Estimates for ideal, clean interfaces

Crystal	Theory	Remark	Work of separation [J/m²]
TiIr3(110)/Zn2V2O7(021)	surrogate r2SCAN+rVV10	this method failed a lab check: work of separation	2.3
Pmc21 AlGaN2(010) [wurtzite (10-10)] on Cmcm CaPtO3(010)	surrogate r2SCAN+rVV10	-	1.2
Ca(110)/ScAl3(110)	surrogate r2SCAN+rVV10	-	1.9
HfTe3(001)/Ba2NF(10-14)	surrogate r2SCAN+rVV10	this method failed a lab check: work of separation	0.9
CoAl(110) coating on scheelite-type BaWO4(001)	surrogate r2SCAN+rVV10	this method failed a lab check: a work of adhesion's change between two substrates	0.5
Bi2O2Se(101)/Bi2Te3(0001)	surrogate r2SCAN+rVV10	-	0.3
Pt3Ge(101)/Dy(10-11)	surrogate r2SCAN+rVV10	-	4
Zr3Te(100)/Ta2C(0001)	surrogate r2SCAN+rVV10	-	3.3
Sc2C(0001)/Ti6O(0001)	surrogate r2SCAN+rVV10	-	3.2
TaAs(001)/Gd2Ti2O7(110)	surrogate r2SCAN+rVV10	this method failed a lab check: work of separation	1.3
Pm-3m LaPd3(111) on R-3m RbErO2(0001)	surrogate r2SCAN+rVV10	this method failed a lab check: work of separation	0.4
Mo2C(101)/hexagonal YSi2(11-20)	surrogate r2SCAN+rVV10	-	3.5